Approximate values: calculated results with some random noise added.

Approximate HSE06 + SOC puts the hole barrier from the first layer into the second for Al0.125In0.875As/GaSb (substrate: GaSb(001)) at -0.52 eV.
In this work, the binding energy (positive if they attract) (O_C(0) + Si_C(0) → O_C–Si_C(0)) for the O–Si complex (O(C)–Si(C)) in 4H-SiC at the approximate HSE06 level is 1.10 eV.
Entry for the Si0.75Ge0.25/Si(001) interface containing F interstitials (0.84 × 10¹⁴ atoms per square centimeter) (remark: the alloy is an ordered stand-in): approximate r2SCAN segregation energy (from the interior of Si) = about -0.04 eV.
In the case of Cu hopping between interstitial positions in bixbyite Sc2O3 (Ia-3, 2+ charge state, unpaired electrons: 1), the migration barrier (in all three dimensions) from approximate HSE06 is about 0.41 eV.
For an a-Mg0.6P0.4O1.6/monolayer WS2 stack (remark: a learned potential made the glass; this method failed its lab check), the approximate r2SCAN with hybrid band edges hole barrier is about 3.48 eV.
The approximate HSE06 data give the transition level below conduction band (-2/-3) for B on Si's site next to C on O's site in alpha-quartz SiO2 (P3221) (remark: B_Si–C_O(-3) has rearranged away from the named sites; B_Si–C_O(-3) may not be converged) as about 1.0 eV.
Based on approximate r2SCAN, the migration barrier (in all three dimensions) for Cu migration by the interstitial mechanism in Y3Al5O12 (Ia-3d, garnet, charge +1) is estimated at about 0.08 eV.
The short answer is that the approximate HSE06 binding energy (positive if they attract) (between neutral defects) for the Ga–N complex (Ga(In)–N(O)) in bixbyite In2O3 (Ia-3) is about -0.02 eV.
In the case of selenium occupying Ge or Si lattice sites at the interface of Si0.5Ge0.5 on (111)-oriented silicon (0.65 × 10¹⁴ atoms per square centimeter) (remark: the alloy is an ordered stand-in), the segregation energy (from the interior of Si0.5Ge0.5) from approximate r2SCAN is -0.03 eV.
If you need the conduction offset (film less substrate) for PbFCl-type LaSF(001)/tetragonal BaMoO4(001), approximate r2SCAN+rVV10 with HSE06 band edges gives about -1.67 eV.
The approximate HSE06 number for the transition level above valence band (0/-2) of F on O's site next to Li on Be's site in wurtzite BeO (P63mc) is 8.31 eV.
Based on approximate r2SCAN, the unrelaxed work of separation for a film of Ti3Be on a-Al2O3 (remark: a learned potential made the glass) is estimated at 3.91 J/m².
The approximate HSE06 + SOC prediction for the hole barrier from the first layer into the second of In0.5625Ga0.4375As0.75Sb0.25/AlAs0.0625Sb0.9375 on InAs(001) is about 0.26 eV.
The approximate HSE06 value of the transition level above valence band (-2/-3) for the Mg–Ti complex (Mg(Si)–Ti(Si)) in beta-Si3N4 (remark: some electrons of Mg_Si–Ti_Si(-3) may be the host's own) is about 5.42 eV.
The value we adopt for the approximate HSE06 energy relative to the main interface site (as an interstitial, in the interface) of Cu_i at the InAs/GaSb(001) heterointerface (1.33 × 10¹⁴ atoms per square centimeter) is -0.07 eV.
For diffusion of the Sn(Ge)-Va(Ge) complex in diamond-cubic Ge (Fd-3m, 1- charge state, unpaired electrons: 1) (remark: At the lowest form or the saddle a carrier is only weakly bound, and spreads over much of the supercell; The program warned of excitonic_instability at the lowest form or on the highest hop, so an electronic state may not be the lowest), the approximate r2SCAN migration barrier (in all three dimensions) is 1.38 eV.
